Task: estimate the ML-r2SCAN result for Sr5CaAu6 (Immm).
Answer: R_min at the reflectivity dip 22.9 %